# Output of a DFT surrogate for materials that may not exist

We ran ML-r²SCAN+U and HSE06 on Ca2ZnTiO5 [R3m] and found that its clamped-ion dielectric permittivity ε(∞) is 3.91.
When InNS [Pnma] is calculated with ML-r²SCAN+rVV10, the modulus of rigidity is 15.5 GPa.
When amorphous SiO2/HfO2 with an oxide layer of 75% Ta and 25% Al is calculated with ML-r²SCAN (remark: a learned potential made the glass; this method failed a lab check; the HfO2 is largely crystalline), the threshold-voltage change (ΔVTH) is -0.032 V.
When glassy As12Ge18S38Se32 is calculated with ML-HSE (remark: a learned potential made the glass), the estimated E_gap (excl. tail states) is 2.70 eV.
We ran ML-r²SCAN+U+rVV10 on the (001) face of Mn2ScWO6 [P1, triclinic] and found that its IP is 4.53 eV.
We ran ML-r²SCAN on the Ti3W/a-SiO2 interface (remark: a learned potential made the glass; this method failed a lab check) and found that its EWF is 3.73 eV.
We ran ML-r²SCAN+rVV10 with HSE06 band edges on the barium telluride (100)/Bi2Se3O10 (110) heterojunction and found that its valence band offset ΔEv (positive if lower in Bi2Se3O10) is 3.09 eV.
We ran ML-HSE06 with spin–orbit coupling on Si0.71875Ge0.25Sn0.03125/Sn on Si(110) (remark: this method failed a lab check) and found that its valence band offset ΔEv (positive if lower in Sn) is -0.80 eV.
We ran ML-r²SCAN+rVV10 on K2Li2PaSe4 [C2/m, monoclinic] (remark: without LO-TO splitting) and found that its highest optical phonon frequency at Γ is 358 cm^-1.
We ran ML-r²SCAN on FeW2S6 [Immm] and found that its bulk modulus B is 34.1 GPa.
We ran ML-r²SCAN+U on the calcium–iron anti-site defect pair in Ca2FeTeO6 [P2_1/c, monoclinic] (charge: 0) and found that its close anti-site pair energy is 1.01 eV.
When the (012) face of WFe3Ga2 [Pmn2_1, orthorhombic] is calculated with ML-r²SCAN, the surface energy σ is 1.95 J/m2.